Estimated by a model fitted to DFT

film of face-centered cubic platinum(111) on orthorhombic Y4C5(010) / ML-r²SCAN+rVV10 / W_sep: 4.1 J/m²
film of hexagonal nickel antimonide (0001) on cubic trimolybdenum silicide (111) / ML-r²SCAN+rVV10 / W_sep: 4.8 J/m²
Pm-3m TbZn(100) on P42/nmc ZrO2(100) / ML-r²SCAN+rVV10 (remark: this method failed a lab check: work of separation) / W_sep: 2.2 J/m²
nickel(111)/B-type pentoxide-structured niobium pentoxide (110) interface / ML-r²SCAN+rVV10 (remark: this method failed a lab check: a work of adhesion's change between two substrates) / W_sep: 1.3 J/m²